ML-r2SCAN+rVV10 gives Na3Ti2H9S7 (space group Pnma) a lattice vibrational free energy at 600 K of 2 meV per atom.

ML-DFT-r2SCAN gives F5SVZn (space group P-1, No. 2) a lattice vibrational free energy at 600 K of -103 meV per atom.

ML-DFT-r2SCAN predicts that GdLu3S6 (space group P21/m, No. 11) has a lattice vibrational free energy at 600 K of -145 meV per atom.

ML-DFT-r2SCAN gives KNaPtO2 (space group Pmmn) a lattice vibrational free energy at 600 K of -104 meV per atom.

ML-DFT-r2SCAN predicts that Al2GaIn9P12 (space group P-43m, No. 215) has a lattice vibrational free energy at 600 K of -125 meV per atom.

ML-r2SCAN+U gives CaMgCr2P4O14 (space group R-3) a lattice vibrational free energy at 600 K of 5 meV per atom.

ML-DFT-r2SCAN predicts that AlHO2 (space group R3m, No. 160) has a lattice vibrational free energy at 600 K of 91 meV per atom.

ML-DFT-r2SCAN gives AgS4SnTa (space group Imma, No. 74) a lattice vibrational free energy at 600 K of -160 meV per atom.

ML-DFT-r2SCAN predicts that Ba3O9SnWZn (space group P63mc, No. 186) has a lattice vibrational free energy at 600 K of -89 meV per atom.

ML-DFT-r2SCAN predicts that Ti3AlS2 (space group P63/mmc) has a lattice vibrational free energy at 600 K of -81 meV per atom.

ML-r2SCAN+U gives Po2MoS6 (space group P-1) a lattice vibrational free energy at 600 K of -152 meV per atom.

ML-DFT-r2SCAN predicts that Al2Be2CaN4 (space group Cm, No. 8) has a lattice vibrational free energy at 600 K of 27 meV per atom.

ML-DFT-r2SCAN gives BaHfN2 (space group P4/nmm) a lattice vibrational free energy at 600 K of -101 meV per atom.

ML-r2SCAN+rVV10 gives CaLa2O4 (space group I-42d) a lattice vibrational free energy at 600 K of -96 meV per atom.

ML-DFT-r2SCAN predicts that Cl5PS8 (space group F-43m) has a lattice vibrational free energy at 600 K of -140 meV per atom.

ML-DFT-r2SCAN predicts that Co2MnSe4 (space group Fd-3m, No. 227) has a lattice vibrational free energy at 600 K of -132 meV per atom.

ML-r2SCAN+U+rVV10 gives Co2K2O5 (space group Cmce, No. 64) a lattice vibrational free energy at 600 K of -84 meV per atom.

ML-DFT-r2SCAN predicts that Au2SnS2 (space group Pm) has a lattice vibrational free energy at 600 K of -214 meV per atom.

ML-DFT-r2SCAN gives LaSiAsPH (space group Pca21) a lattice vibrational free energy at 600 K of -70 meV per atom.

ML-r2SCAN+U predicts that CrHfO6Ta (space group P42nm, No. 102) has a lattice vibrational free energy at 600 K of -36 meV per atom.

ML-DFT-r2SCAN predicts that F3LiZn (space group Pnma, No. 62) has a lattice vibrational free energy at 600 K of -80 meV per atom.

ML-DFT-r2SCAN gives C4CoY3 (space group Immm, No. 71) a lattice vibrational free energy at 600 K of -46 meV per atom.

ML-DFT-r2SCAN gives B2Cr3N4Sb (space group R-3, No. 148) a lattice vibrational free energy at 600 K of -1 meV per atom.

ML-DFT-r2SCAN gives Ag2FeInS4 (space group I-42m, No. 121) a lattice vibrational free energy at 600 K of -173 meV per atom.

ML-DFT-r2SCAN predicts that Co2SiO4 (space group R-3) has a lattice vibrational free energy at 600 K of -16 meV per atom.

ML-DFT-r2SCAN predicts that Ca10O24P6Se (space group P-3, No. 147) has a lattice vibrational free energy at 600 K of -28 meV per atom.

ML-r2SCAN+U gives Ga14O15 (space group P-1, No. 2) a lattice vibrational free energy at 600 K of -60 meV per atom.

ML-DFT-r2SCAN gives BaNaO6SbSr2 (space group P-1, No. 2) a lattice vibrational free energy at 600 K of -90 meV per atom.

ML-r2SCAN+U gives Nd7Mn8VO28 (space group P21) a lattice vibrational free energy at 600 K of -41 meV per atom.

ML-r2SCAN+rVV10 predicts that BaMgSe6Sn2 (space group P21/c, No. 14) has a lattice vibrational free energy at 600 K of -202 meV per atom.

ML-DFT-r2SCAN gives Cu4MnSi2S7 (space group C2) a lattice vibrational free energy at 600 K of -116 meV per atom.

ML-DFT-r2SCAN gives C5Ca2O9S6Sr3 (space group R-3m, No. 166) a lattice vibrational free energy at 600 K of -52 meV per atom.